- YSi on O-terminated diamond(001): ML-r²SCAN interface energy -4.6 J/m²
- AuGa/AlAs(110): ML-r²SCAN interface energy 0.8 J/m²
- YPt3/Ge(110): ML-r²SCAN interface energy 0.0 J/m²
- Ta2B on GaP(110): ML-r²SCAN interface energy 1.1 J/m²
- YAg/InGaP2(110): ML-r²SCAN interface energy -1.6 J/m²
- ScNi2Ga/ZnTe(110): ML-r²SCAN interface energy 0.1 J/m²
- RuZn3/InP(100): ML-r²SCAN interface energy 0.7 J/m²
- VB/BeTe(110): ML-r²SCAN interface energy 2.4 J/m²
- TiIr/InGaP2(001): ML-r²SCAN interface energy 0.4 J/m²
- RhSb/ZnO(0001): ML-r²SCAN interface energy 1.4 J/m²
- Cu2As/c-BN(110): ML-r²SCAN interface energy 3.5 J/m²
- K/AlGaN2(0001): ML-r²SCAN interface energy 1.6 J/m²